Machine-learning estimates, not calculations

At the ML-HSE06 level, a silicon monovacancy complexed with an iron interstitial in 4H-carborundum (P63mc) shows a binding energy of the complex (V_Si⁰ + Fe_i⁺ ⇌ (V_Si–Fe_i)⁺, energy cost of separating the pair) of 3.16 eV.

According to ML-estimated HSE06, carbon replacing oxygen complexed with sodium replacing hafnium in baddeleyite-type hafnium dioxide (remark: shallow levels aren't counted) has a (2−/3−) triple acceptor level below the conduction band of 1.64 eV.

According to ML-HSE06, scandium replacing aluminum complexed with tellurium replacing oxygen in theta-aluminium oxide has a binding energy of the complex (Sc_Al⁰ + Te_O⁴⁺ ⇌ (Sc_Al–Te_O)⁴⁺, energy cost of separating the pair) of 0.79 eV.